Estimates, from a fitted model

# ML-estimated enthalpy of formation [eV/atom]; ML-estimated bulk modulus B [GPa]
Sc5As3, -1.27 92
CuBa₅S₃O₁₂, -2.50 61
RhYbCl₆, -1.62 18.3
trigonal Sr₂H₃S (P-3m1, #164), -1.16 43.2
Sc3Ta2N6 (I4/mmm), -1.75 225
GaCl, -0.92 17.6
CrKCl₄, -1.71 15.8
Ti₀.₀₄Gd₀.₉₆CoO₂.₉₆₈, -2.60 182
K2CdI4, -1.29 11.1
Na₀.₄K₀.₆H, -0.29 17.5
cubic NbGa₂ (Fd-3m, #227), -0.31 131
tetragonal CrAl₀.₉₈In₀.₀₂ (P4/mmm, #123), -0.16 126
Cs₂SnI₅.₅Cl₀.₅, -1.12 10.4
FeNdGe, -0.59 82
CNiO₂, -1.07 58
NbAl₀.₇Cu₁.₃, -0.26 161
TmP, -1.74 99
BaAs₂K₄O₈, -2.18 42.3
orthorhombic AgRh₂ (Fddd, #70), 0.16 190
RuAl₂O₄F₂, -2.77 137
BaTe₂O₅, -1.79 36.5
Si₃Pt, -0.19 138
La2Mg, -0.10 30.1
Rh₂MoO₅, -1.32 222
tetragonal GdSCl (P4/nmm, #129), -2.48 67
FeIn₄Te₆S, -0.40 30.7
monoclinic SrAsSe₃ (P2₁/c, #14), -1.00 31.4
HfC₂, -0.48 216
Ni₃YBa₂O₇, -2.30 119
AlCeS₃, -1.92 71
Ca4Fe6SO16, -2.29 127
trigonal YSiO₃ (P-31m, #162), -3.51 136